Machine-learned estimates follow: all values approximate what the named method would give, and none is a calculation or measurement. Some random noise has been added.

For an interface holding B at a dose of 8.0e14 cm^-2 between Au(001) and B-terminated NbB$_{2}$(0001) (aluminium diboride structure) (remark: this method has passed no lab check, and failed one on pairs that react), ML-predicted r2SCAN+rVV10 gives the work of separation after relaxation as 2.19 J/m².
The table lists the ML-predicted r²SCAN relaxed separation work for TiAl(101) deposited over 6.1e14 C atoms per square centimetre on HfO$_{2}$(210) (polar orthorhombic hafnia structure) (remark: not checked against measurements) as 1.4 J/m².
Applied to the Cr(110)/YSi(111) (CrB structure) junction incorporating 1/3 ML of B (remark: not checked against measurements), ML-predicted r²SCAN gives the relaxed work of separation as about 3.10 J/m².
Turning to Ta-terminated TaN(0001) (ε-TaN structure) coated with Ag(111), with 6.4 atoms of Mn per square nanometre at the boundary (remark: not checked against measurements), the ML-predicted r²SCAN relaxed film-substrate work of separation amounts to about 2.6 J/m².
